Estimates from a network trained on simulations for possibly hypothetical materials.

MnGeO3 in R-3 (at 300 K) was studied in ML-r²SCAN+U, where its isotopically pure lattice thermal conductivity equals 11.0 W m-1 K-1.
Within ML-r2SCAN, YNF in R-3m (at 300 K) is found to have an isotopically pure lattice thermal conductivity of 8.6 W m-1 K-1.
BaCu4Se3 in Cmcm was studied in ML-r²SCAN+rVV10, where its isotope-pure κ$_{ph}$ at T = 300 K, averaged over directions (BTE, r2SCAN) equals 0.87 W m-1 K-1.
GeHgN$_2$ in No. 186 (at 300 K) was studied in ML-r2SCAN, where its isotopically pure lattice thermal conductivity equals 7.7 W m-1 K-1.